Estimates for ideal, clean interfaces

Formula  Method  Work of interfacial separation [J/m2]
hexagonal Cd(0001) on a pyrochlore Bi₂Ru₂O₇(110) substrate  estimated r2SCAN+rVV10  1.1